ML-DFT-r2SCAN predicts that monoclinic KCr₂Cu₂AuSe₆ [P2/m] has a predicted band gap of 0.00 eV.

ML-r2SCAN with HSE06 band edges gives the N_O defect in cubic magnesium titanium oxide (Mg₆TiO₈) [Fm-3m] (remark: further charges may be stable) an E(+/0) - E_VBM of 1.25 eV.

ML-DFT-r2SCAN gives LaCoBN [P4/nmm] a heat of formation of -1.00 eV per atom.

ML-DFT-PBEsol predicts that Y6Ag3AsRhS9 [R3m] has a bulk modulus B of 75 GPa.

ML-r2SCAN+rVV10 with HSE06 band edges predicts that a cubic Mo(110) contact to tetragonal CdAs₂(100) (remark: this method failed a lab check) has a Schottky barrier height for electrons of 0.09 eV.

ML-DFT-r2SCAN predicts that cubic intermetallic GaAu₅ [F-43m] has an electron-phonon resistivity at 300 K of 31.9 uOhm cm.

ML-DFT-HSE06 predicts that the (001) surface of tetragonal barium gold sulfide (BaAu₂S₄) [I4₁/a] (from the bulk band edges) has an ionization potential (IP) of 6.09 eV.

ML-r2SCAN with HSE06 band edges predicts that the V_Tl defect in monoclinic cesium thallium antimonide (Cs₃TlSb₂) [C2/m] (remark: further charges may be stable) has an E(0/−) - E_VBM of 0.64 eV.

ML-DFT-HSE06 predicts that the (110) surface of Nd2Ti2O7 [C2/m] (from the bulk band edges) (remark: 4f levels left out) has an ionization potential (IP) of 7.48 eV.

ML-r2SCAN+rVV10 with HSE06 band edges gives a cubic NiAl(110) contact to orthorhombic Bi₂GeO₅(100) (remark: this method failed a lab check) a Schottky barrier height for electrons of 0.64 eV.

ML-DFT-r2SCAN predicts that orthorhombic Sr₂NbO₃N [Cmcm] has an effective mass of holes of 0.47 mₑ.

ML-DFT-r2SCAN predicts that rhombohedral bismuth gallium sulfide (Bi₃GaS₆) [R3m] has an optical dielectric constant calculated with r2SCAN of 10.4.

ML-r2SCAN+rVV10 predicts that a film of tetragonal LaOF(100) on cubic MgAl₂O₄(110) (remark: this method failed a lab check) has a work of separation (WoS) of 1.58 J m-2.

ML-r2SCAN+rVV10 with HSE06 band edges predicts that cubic LaN(100) deposited on monoclinic Nb₂O₅(001) has a valence band offset ΔEv (positive if lower in Nb₂O₅) of 3.07 eV.

ML-r2SCAN+rVV10 predicts that a two-layer CrSiTe₃ slab (remark: this method failed a lab check) has a reversible work of separation per unit interface area of 0.274 J m-2.

ML-DFT-r2SCAN gives TiAl2 on ZnO(0001) a γ_int of -3.22 J m-2.

ML-r2SCAN+rVV10 gives monolayer α-In2Se3 (tetrahedral In down) on Ti3C2Cl2 an unrelaxed work of adhesion of 0.22 J m-2.

an ML model of a learned potential predicts that amorphous Ga₁₃Ge₂₅S₄₈Se₁₄ has a specific mass of 3.42 g/cm3.

ML-DFT-r2SCAN predicts that Y5Ga2Zn [I4/mcm] has a free-carrier plasma frequency of 1.83 eV.

ML-r2SCAN+rVV10 predicts that trigonal CsSnAsCl₆ [P3] has an effective mass of holes of 7.5 mₑ.

ML-r2SCAN+rVV10 gives a two-layer TaOI slab (remark: this method failed a lab check) a reversible work of separation per unit interface area of 0.290 J m-2.

ML-r2SCANh gives rhombohedral ZnGaPS [R3m] an ε(0) of 9.6.

ML-DFT-r2SCAN predicts that an orthorhombic Pb₂GaSbN₄(110) slab [Pmn2₁] (from the bulk band edges) has an ionization potential (IP) of 4.39 eV.

ML-DFT-r2SCAN gives Zr4Mo2In3C3 [C2/c] a G-modulus of 93 GPa.

ML-DFT-r2SCAN predicts that the ZnTe(001)/La₂Ni₃ interface has a γ_int of -1.42 J m-2.

ML-DFT-r2SCAN predicts that a monoclinic ordered Ga₀.₇₅In₁.₂₅S₃(10-1) slab [C2/m] (from the bulk band edges) has an ionization potential (IP) of 6.53 eV.

ML-DFT-r2SCAN gives the neutral V_Ni defect in cubic intermetallic In₃TiNi₂ [Fd-3m] (under nickel-rich conditions) a formation energy of 1.08 eV.

ML-r2SCAN+rVV10 predicts that a film of hexagonal WSe₂(0001) on tetragonal SrHCl(001) (remark: this method failed a lab check) has a work of separation (WoS) of 0.24 J m-2.

ML-r2SCAN+rVV10 predicts that a trigonal InSeCl(0001) slab [P-3m1] has an ionization potential (IP) of 7.31 eV.

ML-r2SCAN+rVV10 gives monoclinic palladium telluride (PdTe₄) [P2₁/c] a heat of formation of -0.14 eV per atom.

ML-DFT-r2SCAN gives PbTeO3 [P21/m] (remark: without LO-TO splitting) a highest Γ-point phonon frequency of 709 cm^-1.

ML-DFT-r2SCAN gives the neutral V_Ag defect in orthorhombic ordered Sr₂Al₀.₄Ga₀.₆AgS₄ [Cmc2₁] (under silver-rich conditions) a formation energy of 0.82 eV.